Formula, Space group, Functional, Lowest volume plasmon energy Ep [eV]
Pd2Cu9Al, P4/mmm, ML-r²SCAN, 11.4
SrAg9SnSe2O5, Pmmn, ML-r²SCAN, 4.1
VFe2O, P4/mmm, ML-r²SCAN, 11.7
Pr4Pd2Rh3Au4, Pm, ML-r²SCAN, 11.3
Ti2Ir3Zn2, C2/m, ML-r²SCAN, 13.7
KAmPd2S3, P-6, ML-r2SCAN+rVV10, 13.2
Ba2Pd3SrGa4, P-4m2, ML-r²SCAN, 10.8
Y2Zn14GaAu2, R3m, ML-r²SCAN, 12.5
Mg8SnLi2, P4/mmm, ML-r²SCAN, 11.2
Zr6RuAl2, P-62m, ML-r²SCAN, 16.0
Ba6AgAs, P-31c, ML-r²SCAN, 6.7
SrIr2Ga9, P6/mmm, ML-r²SCAN, 14.4